amorphous Al2O3 covered by crystalline IrPd, interfacial oxygen 4.5 nm⁻²; ML-r2SCAN (remark: a learned potential made the glass; this method failed a lab check); metal gate effective work function 6.12 eV
crystalline WZn on amorphous ZrO2 with 7 O/nm² between them; ML-r2SCAN (remark: a learned potential made the glass; this method failed a lab check); metal gate effective work function 4.48 eV
amorphous ZrO2 covered by Tl3La; ML-r2SCAN (remark: a learned potential made the glass; this method failed a lab check); metal gate effective work function 3.60 eV
amorphous ZrO2 covered by GaSr3; ML-r2SCAN (remark: a learned potential made the glass; this method failed a lab check); metal gate effective work function 3.52 eV
amorphous Al2O3 covered by Pd3Mg; ML-r2SCAN (remark: a learned potential made the glass; this method failed a lab check); metal gate effective work function 4.51 eV
amorphous ZrO2 covered by W3Zn, interfacial oxygen 2 nm⁻²; ML-r2SCAN (remark: a learned potential made the glass; this method failed a lab check); metal gate effective work function 4.14 eV
amorphous HfO2 covered by OsCd; ML-r2SCAN (remark: a learned potential made the glass; this method failed a lab check); metal gate effective work function 3.83 eV
amorphous HfO2 covered by Nb3Pb; ML-r2SCAN (remark: a learned potential made the glass; this method failed a lab check); metal gate effective work function 4.01 eV
amorphous Al2O3 covered by crystalline NbZrN2; ML-r2SCAN (remark: a learned potential made the glass; this method failed a lab check); metal gate effective work function 4.08 eV
amorphous HfO2 covered by AgIn; ML-r2SCAN (remark: a learned potential made the glass; this method failed a lab check); metal gate effective work function 3.96 eV
amorphous Al2O3 covered by crystalline Tl3Hf; ML-r2SCAN (remark: a learned potential made the glass; this method failed a lab check); metal gate effective work function 3.74 eV
RuTi on amorphous ZrO2; ML-r2SCAN (remark: a learned potential made the glass; this method failed a lab check); metal gate effective work function 3.94 eV
amorphous ZrO2 covered by Fe3Y, interfacial oxygen 4.5 nm⁻²; ML-r2SCAN (remark: a learned potential made the glass; this method failed a lab check); metal gate effective work function 3.67 eV
amorphous Al2O3 covered by ZrSn; ML-r2SCAN (remark: a learned potential made the glass; this method failed a lab check); metal gate effective work function 3.93 eV
amorphous ZrO2 covered by crystalline Pd3Al; ML-r2SCAN (remark: a learned potential made the glass; this method failed a lab check); metal gate effective work function 4.50 eV
amorphous HfO2 covered by largely disordered AlAu; ML-r2SCAN (remark: a learned potential made the glass; this method failed a lab check); metal gate effective work function 3.64 eV
amorphous HfO2 covered by crystalline Mo3AlN4; ML-r2SCAN (remark: a learned potential made the glass; this method failed a lab check); metal gate effective work function 3.79 eV
Mg3In on amorphous HfO2; ML-r2SCAN (remark: a learned potential made the glass; this method failed a lab check); metal gate effective work function 3.27 eV
amorphous HfO2 covered by crystalline Hf3Ta, interfacial oxygen 7 nm⁻²; ML-r2SCAN (remark: a learned potential made the glass; this method failed a lab check); metal gate effective work function 3.56 eV
amorphous ZrO2 covered by crystalline V3NbN4, interfacial oxygen 4.5 nm⁻²; ML-r2SCAN (remark: a learned potential made the glass; this method failed a lab check); metal gate effective work function 4.94 eV
amorphous Al2O3 covered by MnNb; ML-r2SCAN (remark: a learned potential made the glass; this method failed a lab check); metal gate effective work function 3.89 eV
amorphous HfSiO4 covered by Cu3Au, interfacial oxygen 4.5 nm⁻²; ML-r2SCAN (remark: a learned potential made the glass; this method failed a lab check); metal gate effective work function 5.72 eV
amorphous ZrO2 covered by crystalline Ti3MoN4, interfacial oxygen 4.5 nm⁻²; ML-r2SCAN (remark: a learned potential made the glass; this method failed a lab check); metal gate effective work function 4.80 eV
amorphous HfO2 covered by Co3Sr; ML-r2SCAN (remark: a learned potential made the glass; this method failed a lab check); metal gate effective work function 3.32 eV